# Neural-network predictions for real and hypothetical materials (not simulated directly)

trigonal RuSrTeO6 in P312; ML-DFT-r2SCAN; cohesive energy: 4.71 eV/atom
cubic RhCaBa2C14 in P-43m; ML-DFT-r2SCAN; bulk over shear modulus: 2.54
tetragonal MoSi2(001)/D88 Ti5Si3(0001) junction, coincidence cell 3; ML-r²SCAN+rVV10; shortest distance across: 2.41 Å
Bi5Se8 in F-43m; ML-r²SCAN+rVV10; permittivity at 633 nm (ε2): 4.6
R-3m TlBiS2(01-12) on I41/amd ScVO4(100); ML-r²SCAN+rVV10; interface dipole: -0.49 eV
orthorhombic Ir3NiTi4 in Pmmm; ML-DFT-r2SCAN; elastic constant (C33): 308 GPa
triclinic PdAs2F12 in P-1, T = 300 K; ML-r²SCAN+rVV10; lattice thermal conductivity in 100 nm grains: 1.17 W/(m K)
orthorhombic BaCr2 in Imm2; ML-DFT-r2SCAN; interband ε2 (2 eV): 14.7